At the ML-r2SCAN+D3 level, amorphous As$_{0.46}$Se$_{0.33}$Te$_{0.09}$Si$_{0.07}$Ga$_{0.05}$ (remark: a learned potential made the glass) shows a ΔE$_f$ of -0.07 eV atom⁻¹.

According to ML-r2SCAN, amorphous scandium silicon yttrium oxynitride (Sc$_{0.41}$Si$_{0.33}$Y$_{0.26}$O$_{0.903}$N$_{0.508}$) (remark: a learned potential made the glass) has a ΔE$_f$ of -2.72 eV atom⁻¹.

According to ML-r2SCAN+D3, amorphous Te$_{0.6}$Ge$_{0.21}$S$_{0.1}$Ga$_{0.09}$ (remark: a learned potential made the glass) has a ΔE$_f$ of -0.07 eV atom⁻¹.

According to ML-r2SCAN, amorphous Si$_{0.51}$Mg$_{0.49}$O$_{1.51}$ (remark: a learned potential made the glass) has a ΔE$_f$ of -2.93 eV atom⁻¹.